| Crystal | Method | Remark | Electron barrier from the first layer into the second [eV] |
|---|---|---|---|
| interface of InGaAs (In content 43.75%) with In<sub>0.5</sub>Al<sub>0.5</sub>As<sub>0.75</sub>Sb<sub>0.25</sub>, coherently strained to (001)-oriented GaAs | ML-HSE06 with spin–orbit coupling | this method failed a lab check | 0.42 |